ML-r2SCAN+rVV10 predicts that CuTl₂As (copper thallium arsenide) [R3m] has an enthalpy of formation of 0.03 eV per atom. ML-r2SCAN+U gives Ba₃Y₃AsSi₂Se₁₄ [P321] (300 K) a phonon thermal conductivity of the isotopically pure crystal of 0.59 W/(m·K). ML-DFT (r2SCAN) gives the Dy-Re-Zn compound Dy₂ReZn₆ [Pbam] an enthalpy of formation of -0.27 eV per atom. ML-r2SCAN+rVV10 predicts that CsK₂TaPo₄ [I4̄2m] has an enthalpy of formation of -0.72 eV per atom. ML-r2SCAN+U predicts that Fe₃H₉S₂O₁₅ [P1] has a G of 30.3 GPa. ML-HSE06 on a learned potential's paths gives interstitial I diffusion in samarium(III) oxyiodide (SmOI) [P4/nmm] (ion charge: 2, path: the easiest) an E_mig of 0.19 eV. ML-DFT (r2SCAN) predicts that AgAuGa₂O₄ (silver gold gallium oxide) [P6̄m2] (300 K) has a phonon thermal conductivity of the isotopically pure crystal of 21.1 W/(m·K). ML-DFT (r2SCAN) gives the Zr-Ga-Bi compound Zr₅GaBi [P6₃/mmc] a bulk modulus K of 103 GPa. ML-DFT (r2SCAN) predicts that Te in Cu at 750 K has a Gibbs free energy of grain boundary segregation of -0.92 eV. ML-r2SCAN+rVV10 predicts that the (110) surface of AgTl₅Ga₆Se₁₂ (silver thallium gallium selenide) [P4/nbm] has a surface formation energy of 0.32 J/m². ML-DFT (r2SCAN) gives amorphous Sn52Si20Ga19Zn9 oxide (remark: a learned potential made the glass) a dielectric constant κ (static) of 11.7. ML-DFT (r2SCAN) predicts that Na₅NbO₅ (sodium niobium oxide) [C2/c] has a low-frequency dielectric constant of 7.7. ML-r2SCAN+rVV10 gives a-As₃₄Ge₄₅Sb₆Se₁₅ (remark: a learned potential made the glass) a formation energy of 0.06 eV per atom. ML-DFT (r2SCAN) gives the dilute limit of Au doping in rhenium (Re) [P6₃/mmc] an impurity solution energy relative to its pure element of 1.18 eV. ML-r2SCAN+rVV10 with HSE06 band edges predicts that FeS₂(100)/BaSnO₃(100) has an Ev(FeS₂) - Ev(BaSnO₃) of 0.05 eV. ML-DFT (r2SCAN) predicts that a-Ge₀.₅₇Zn₀.₃₆In₀.₀₇O₁.₆₀₅ (remark: a learned potential made the glass) has a dielectric constant κ (static) of 10.0.